## FrAgAu2Te2 [C2/m]
ML-r²SCAN+rVV10 results
m_h*: 0.45 m_0